compound, space group, theory, vibrational Helmholtz energy A_vib at 1000 K [meV/atom]
Ba3CaMgSn2N6, P1, ML-r²SCAN, -306
Ba5Ta4Tl4Se4O15, P21, ML-r2SCAN+rVV10, -359
B20-type MnGe, -, ML-r²SCAN, -389
NiMg2Co3O8, P63/mmc, ML-r2SCAN+U, -142
AgNiRhF6, P312, ML-r2SCAN+U, -295
La2SnS4, I-42d, ML-r2SCAN+rVV10, -414
C5H5ON3, F222, ML-r²SCAN, 41
Zr3GaC, Cmcm, ML-r²SCAN, -320
ZnHf6N3, P21/m, ML-r²SCAN, -329
Na6Mg2(CO3)4(SeO4), Fd-3, ML-r²SCAN, -176
NbZn3, Pm-3m, ML-r²SCAN, -382
NiTa2S6, P42/mnm, ML-r²SCAN, -319